The numbers that follow are not calculations or measurements: all are machine-learned estimates of what the specified method would give. Some random noise has been added.

We consider CuAu(101) bonded to Si-ended X1 oxyorthosilicate-type La2SiO5(010) with a sheet density of 1.3e15 B atoms per cm² in between (remark: this method failed a lab check: a work of adhesion's change between two substrates), for which the estimated r2SCAN+rVV10 work of separation is 1.0 J/m2.
In this work, the impurity-modified work of separation for Pt3Sn(111) on MgF2(101) (rutile structure) with F at 6.9 atoms per nm² where the two meet (remark: not checked against measurements) at the estimated r2SCAN level is 0.5 J/m2.
With the estimated HSE06 functional, the neutral binding energy (referenced to the two isolated neutral defects, positive if pairing is favoured) for substitutional Si on the O site paired with a vacant O site at nearest-neighbour distance in cuprite Cu2O works out to about 1.2 eV.
This section concerns an extra Nb atom on the monolayer adjacent to the Na adatom in monolayer WSe2 (remark: all defects neutral), whose binding energy in estimated HSE06 is -0.1 eV.
The value we adopt for the estimated r2SCAN+rVV10 relaxed work of adhesion of a film of V(110) on lithium niobate-type LiTaO3(10-10) with 8.5e14 atoms/cm² of H at the interface (remark: this method failed a lab check: a work of adhesion's change between two substrates) is 1.4 J/m2.
Method: estimated HSE06; property: pairwise binding energy; structure: a complex of a vacancy left by a missing La atom and C occupying one La site at nearest-neighbour separation in LaAlO3 (R-3c) (remark: all defects neutral); value: 4.4 eV.
In this work, the defect-pair binding energy for the Zr interstitial immediately neighbouring W at an interstitial site in anatase TiO2 (remark: all defects neutral) at the estimated HSE06 level is -0.1 eV.
This section concerns the Cu(111)/YB6(111) (calcium hexaboride structure) interface after the addition of Al at 2.3 atoms per nm² (remark: not checked against measurements), whose interfacial work of separation (both surfaces relaxed, impurity retained by the one that binds it more strongly) in estimated r2SCAN is 1.7 J/m2.
Next is the nearest-neighbour configuration of the Sc_Ge substitutional defect and Sr on the Ge sublattice in SiGe, where estimated HSE06 puts the binding energy (energy released when two neutral defects form a neutral pair) at 1.1 eV.
The table lists the estimated r2SCAN+rVV10 work of separation (relaxed, with the impurity staying on whichever surface gives the lower energy) for HfO2(111) (baddeleyite structure) covered first with S at 0.44 monolayer coverage and then with Cu(111) (remark: this method failed a lab check: a work of adhesion's change between two substrates) as about 0.8 J/m².
With exchange and correlation described by estimated r2SCAN, the work of separation (relaxed separated slabs minus the joined interface, per unit area, with the impurity on its preferred side) for TiN(001) on CaF2(110) (fluorite structure) with B at 13.3 atoms per nm² where the two meet (remark: not checked against measurements) is 1.0 J/m².
The entry for the B_i defect at the junction of CuAl and Si(001) (remark: an idealized interface) records the estimated r2SCAN interfacial dopant segregation energy as -3.6 eV.
